# Output of a DFT surrogate

amorphous Y-Sr-O-N (cation ratio Y:Sr = 68:32, N/(N+O) = 0.08) | ML-r2SCAN+rVV10 (remark: a learned potential made the glass) | E: 84 GPa